compound & space group & functional & K0 [GPa] \\
\hline
Tm10Zr4O23 & Amm2, no. 38 & ML-DFT-r2SCAN & 169 \\
ordered Sr0.5Ca0.5CuGa & P-3m1, no. 164 & ML-DFT-r2SCAN & 51.1 \\